| Crystal | Functional | Interfacial energy [J/m^2] |
|---|---|---|
| O-terminated diamond(100)–TiS interface | ML-r2SCAN | -4.6 |
| Pt5Ga3 on GaSb(001) | ML-r2SCAN | 0.3 |
| 4H-SiC(000-1)–YZn interface | ML-r2SCAN | 1.4 |
| diamond(100)–Re interface | ML-r2SCAN | 4.2 |
| Na on GaN(000-1) | ML-r2SCAN | 1.4 |
| InAs(100)–YNi interface | ML-r2SCAN | -1.2 |
| AlP(001)–CuAl2 interface | ML-r2SCAN | 1.0 |
| AlN(0001)–ZrSi2 interface | ML-r2SCAN | 1.8 |
| AlGaN2(10-10)–Nb3Os interface | ML-r2SCAN | 1.3 |
| SiGe(100)–Ti5Ge3 interface | ML-r2SCAN | 0.9 |
| PtTe2 on 4H-SiC(0001) | ML-r2SCAN | 1.0 |
| MnSi on InAlP2(110) | ML-r2SCAN | 2.1 |